Ti4MgC2Sb (No. 187) | ML-r²SCAN | plasma frequency 3.59 eV
Y6MoO12(0001) slab (No. 148) | ML-r2SCAN+rVV10 | ionization potential (IP) 6.17 eV
MgCl2(0001) grown on SrMg2N2(0001) | ML-r2SCAN+rVV10 (remark: this method failed a lab check) | work per unit area to separate the interface into two free surfaces 0.23 J/m²
Ta2(TeSe4)(TeSe3)2 (C2/c) | ML-HSE | predicted energy band gap 0.82 eV
Sr2Ag2SeSF2 (No. 99), at 300 K | ML-r²SCAN | monoisotopic lattice thermal conductivity 1.22 W m-1 K-1
MnCrAsO6 (No. 102) | ML-r2SCAN+U | K0 244 GPa
Tb2ScCu6Al9 (No. 191) | ML-r²SCAN | bulk resistivity at room temperature 15.7 μΩ·cm
ZnMnLu2O6 (No. 14) | ML-r2SCAN+U and HSE06 | total (electronic + ionic) dielectric constant 19.2
In6TeO12(21-34) slab (No. 148), from the bulk band edges | ML-HSE | ionization potential (IP) 7.73 eV
LiAlSiO4(0 1 0) slab (No. 62) | ML-r²SCAN | surface energy γ 1.31 J/m²
BaZrO3(110) grown on SiC2N4(110) | ML-r2SCAN+rVV10 (remark: this method failed a lab check) | work per unit area to separate the interface into two free surfaces 1.00 J/m²
MnAg3 (No. 15) | ML-r²SCAN (remark: without LO-TO splitting) | maximum zone-center phonon frequency (no LO-TO splitting) 192 cm^-1
a-SiO2/a-HfO2 (Pd oxide layer) | ML-r²SCAN (remark: a learned potential made the glass; this method failed a lab check; the HfO2 is largely crystalline) | change in threshold voltage -0.401 V
Ti3Cu4 on CdS(0001) | ML-r²SCAN | specific interface energy γi -1.08 J/m²
ScAl3/Si(110), with C segregation | ML-r²SCAN | specific interface energy γi 1.01 J/m²
Tl(0001) on Na2O(111) (antifluorite structure) | ML-r2SCAN+rVV10 (remark: this method failed a lab check) | reversible work per unit area to separate the interface into two free surfaces 0.43 J/m²
Ba3HoGe3P11 (No. 5) | ML-r2SCAN+rVV10 (remark: 4f levels left out) | predicted energy band gap 1.10 eV
Cs7NdNb2Te3O16 (No. 2) | ML-HSE | optical dielectric constant 3.13
Zr3Zn7AgPd (No. 12) | ML-r²SCAN | modulus of rigidity (G) 52 GPa
Ag24TcTa7O31F (No. 1) | ML-HSE | predicted energy band gap 1.55 eV
Ba3CaBi2O9(1 0 1) slab (No. 14) | ML-r²SCAN | ionization potential (IP) 4.25 eV
Al3GaRu4Se6S2O4 (No. 160) | ML-r2SCAN+rVV10 | predicted energy band gap 0.36 eV
a-Fe0.48Si0.31P0.21 | ML-r²SCAN (remark: a learned potential made the glass) | dens. 5.90 g/cm3
KNbOF4 (No. 5) | ML-rev-vdW-DF2 | formation energy -3.14 eV/atom
Mg5CrO6 (No. 12) | ML-r²SCAN | formation energy -2.76 eV/atom
Y7Bi3O10Cl10 (Pm) | ML-r²SCAN | r2SCAN high-frequency relative permittivity 3.95
Hg0.5Zn0.3125Mg0.1875Te/Cd0.875Mg0.125Se0.375Te0.625 on a (001) CdS0.25Te0.75 substrate | ML-HSE06 + SOC (remark: this method failed a lab check) | conduction band offset (Cd0.875Mg0.125Se0.375Te0.625 relative to Hg0.5Zn0.3125Mg0.1875Te) 0.11 eV
Au5Co3 (No. 65) | ML-r2SCAN, from the Fermi surface | mean plasma frequency 5.15 eV
La3Au7Ge4 (C2/m), (31-2) surface | ML-r²SCAN | work function Φ 3.85 eV
C22H13NO3 (No. 2) | ML-r2SCAN+rVV10 | hole effective mass 7.4 m_0
Bi6HfO8(PO4)2 (No. 5), Sn(Bi) defect | ML-r2SCAN with HSE06 band edges (remark: further charges may be stable) | (+/0) defect level above the top of the valence band 1.95 eV
Hf-doped Al at 600 K | ML-r²SCAN | grain boundary segregation free energy -0.33 eV